compound, symmetry, theory, modulus of rigidity (G) [GPa]
In2NiCoN2, "P-42m, No. 111", ML-DFT-PBEsol, 48
Ba9Ag5Bi3O23, "R3m, No. 160", ML-r²SCAN+rVV10, 38
Te2Pt3Rh3S4, Ccce, ML-DFT-r2SCAN, 45
ZnHg3S4, "I-42m, No. 121", ML-DFT-r2SCAN, 18